Estimates for ideal, clean interfaces

estimated r2SCAN+rVV10 run on terbium(10-10) (P63/mmc) covered by SrPd2(100) (Fd-3m) finished: work of interfacial separation = 2.98 J/m^2
estimated r2SCAN+rVV10 run on Fm-3m Ir(110) on R-3m Ba3V2O8(01-12) (remark: this method failed a lab check: work of separation) finished: work of interfacial separation = 1.11 J/m^2
estimated r2SCAN+rVV10 run on TaRu(101) (P4/mmm) covered by tantalum nitride (11-20) (P-62m) finished: work of interfacial separation = 4.04 J/m^2
estimated r2SCAN+rVV10 run on Fm-3m YSe(100) on Cmcm TiSi2(010) finished: work of interfacial separation = 1.96 J/m^2
estimated r2SCAN+rVV10 run on zinc tin arsenide (100) (I-42d) covered by praseodymium nitride (100) (Fm-3m) finished: work of interfacial separation = 0.95 J/m^2
estimated r2SCAN+rVV10 run on P6/mmm YbSi2(11-20) on P4/mmm MnPd(101) finished: work of interfacial separation = 2.69 J/m^2
estimated r2SCAN+rVV10 run on molybdenum disilicide (101) (I4/mmm) covered by PtCoO2(0001) (R-3m) finished: work of interfacial separation = 5.85 J/m^2
estimated r2SCAN+rVV10 run on R32 Ni3S2(10-11) on Fm-3m SrO(100) (remark: this method failed a lab check: work of separation) finished: work of interfacial separation = 0.82 J/m^2
estimated r2SCAN+rVV10 run on zirconium(10-11) (P63/mmc) covered by tungsten disilicide (001) (I4/mmm) finished: work of interfacial separation = 4.22 J/m^2
estimated r2SCAN+rVV10 run on hafnium silicate (110) (I41/amd) covered by titanium diantimonide (110) (I4/mcm) (remark: this method failed a lab check: work of separation) finished: work of interfacial separation = 1.44 J/m^2
estimated r2SCAN+rVV10 run on barium metasilicate (001) (P212121) covered by Ca3SiO(110) (Pnma) finished: work of interfacial separation = 0.71 J/m^2
estimated r2SCAN+rVV10 run on lanthanum borate (101) (Pnma) covered by molybdenum phosphide (10-10) (P-6m2) (remark: this method failed a lab check: work of separation) finished: work of interfacial separation = 0.66 J/m^2
estimated r2SCAN+rVV10 run on CaMg2As2(0001) (P-3m1) covered by titanium trialuminide (112) (I4/mmm) (remark: this method failed a lab check: work of separation) finished: work of interfacial separation = 1.16 J/m^2
estimated r2SCAN+rVV10 run on silver iodide (111)A (F-43m) covered by VRh3(111) (Pm-3m) (remark: this method failed a lab check: work of separation) finished: work of interfacial separation = 1.25 J/m^2
estimated r2SCAN+rVV10 run on iridium triarsenide (110) (Im-3) covered by lanthanum monosulfide (100) (Fm-3m) (remark: this method failed a lab check: work of separation) finished: work of interfacial separation = 1.94 J/m^2
estimated r2SCAN+rVV10 run on Ag3Sn(100) (Pmmn) covered by yttrium dodecaboride (111) (Fm-3m) finished: work of interfacial separation = 1.95 J/m^2
estimated r2SCAN+rVV10 run on LaCu2(10-11) (P6/mmm) covered by NbRu(110) (P4/mmm) finished: work of interfacial separation = 3.31 J/m^2
estimated r2SCAN+rVV10 run on Nb2Se9(010) (P-1) covered by copper gallium oxide (01-12) (R-3m) finished: work of interfacial separation = 0.63 J/m^2
estimated r2SCAN+rVV10 run on aluminum phosphide (100) (F-43m) covered by magnesium selenide (100) (Fm-3m) finished: work of interfacial separation = 1.16 J/m^2
estimated r2SCAN+rVV10 run on P4/mmm MnPt(110) on P63/mmc Sm(0001) finished: work of interfacial separation = 2.99 J/m^2
estimated r2SCAN+rVV10 run on Bi3Se4(0001) (R-3m) covered by AuSn4(001) (Ccce) finished: work of interfacial separation = 0.33 J/m^2
estimated r2SCAN+rVV10 run on NdSF(001) (P4/nmm) covered by lithium fluoride (100) (Fm-3m) finished: work of interfacial separation = 0.35 J/m^2
estimated r2SCAN+rVV10 run on R-3 CaSnO3(01-12) on Pm-3m SrTiO3(110) finished: work of interfacial separation = 1.37 J/m^2
estimated r2SCAN+rVV10 run on iridium oxide (101) (P42/mnm) covered by titanium silicon carbide (0001) (P63/mmc) finished: work of interfacial separation = 6.31 J/m^2
estimated r2SCAN+rVV10 run on tin(100) (I41/amd) covered by NbPd3(101) (I4/mmm) finished: work of interfacial separation = 2.94 J/m^2
estimated r2SCAN+rVV10 run on nickel germanide (101) (Pnma) covered by gold(111) (Fm-3m) finished: work of interfacial separation = 2.33 J/m^2
estimated r2SCAN+rVV10 run on titanium trialuminide (101) (I4/mmm) covered by TaIr3(100) (Pm-3m) finished: work of interfacial separation = 5.01 J/m^2
estimated r2SCAN+rVV10 run on lutetium monosulfide (100) (Fm-3m) covered by Ir3Si4(100) (Pnma) finished: work of interfacial separation = 2.33 J/m^2
estimated r2SCAN+rVV10 run on Ag(001) on ZrO2(110) (polar orthorhombic hafnia structure) (remark: this method failed a lab check: a work of adhesion's change between two substrates) finished: work of separation (WoS) = 0.92 J/m^2
estimated r2SCAN+rVV10 run on magnesium carbonate (10-14) (R-3c) covered by magnesium dititanate (001) (Cmcm) finished: work of interfacial separation = 0.93 J/m^2
estimated r2SCAN+rVV10 run on V-terminated trivanadium silicide (111) (A15 type) with an aluminum(001) overlayer (remark: this method has passed no lab check, and failed one on pairs that react) finished: work of separation (WoS) = 3.59 J/m^2
estimated r2SCAN+rVV10 run on BaMoO3(111) (Pm-3m) covered by Nb4AlC3(0001) (P63/mmc) finished: work of interfacial separation = 2.98 J/m^2